Approximate values from a learned model:

According to ML-HSE, orthorhombic C5H4CuN3O in #36 has a static k value of 4.32. According to ML-r2SCAN+U and HSE06, monoclinic Co1 Ge1 Li4 O6 in #5 has a static k value of 13.2.